At the ML-r2SCAN+rVV10 with HSE06 band edges level, a Si-for-Al substitution in Al2As4CdGe [I-42m] (growth conditions most conducive to defect formation) (remark: further charges may be stable) shows a formation energy with Fermi level at valence band top (charge -1) of 3.09 eV.

According to ML-r2SCAN with HSE06 band edges, F on O's site in CaBi2O4 [C2/m] (in the growth that favours it most) (remark: further charges may be stable) has a formation energy with Fermi level at valence band top (charge -1) of 4.25 eV.

According to ML-r2SCAN with HSE06 band edges, a U-for-Ge substitution in CdCu2GeS2Te2 [C2] (growth conditions most conducive to defect formation) (remark: further charges may be stable) has a formation energy with Fermi level at valence band top (charge -1) of 2.86 eV.

At the ML-r2SCAN+rVV10 with HSE06 band edges level, Na vacancy in NaAmP2S6 [P-1] (in the growth that favours it most) (remark: further charges may be stable) shows a formation energy with Fermi level at valence band top (charge -1) of 1.24 eV.

According to ML-r2SCAN+rVV10 with HSE06 band edges, a Ge monovacancy in GeLuRbS3 [P2_1/m] (growth conditions most conducive to defect formation) (remark: further charges may be stable) has a formation energy with Fermi level at valence band top (charge -1) of 1.79 eV.

At the ML-r2SCAN with HSE06 band edges level, a F-for-O substitution in tantalum(V) oxide [C2/c] (growth conditions most conducive to defect formation) (remark: further charges may be stable) shows a formation energy with Fermi level at valence band top (charge -1) of 5.65 eV.

At the ML-r2SCAN with HSE06 band edges level, a Fe-for-Dy substitution in dysprosium(III) oxide [P-3m1] (growth conditions most conducive to defect formation) (remark: further charges may be stable) shows a formation energy with Fermi level at valence band top (charge -1) of 4.42 eV.

At the ML-r2SCAN with HSE06 band edges level, an Ag monovacancy in AgS2Sc [C2/c] (growth conditions most conducive to defect formation) (remark: further charges may be stable) shows a formation energy with Fermi level at valence band top (charge -1) of 0.79 eV.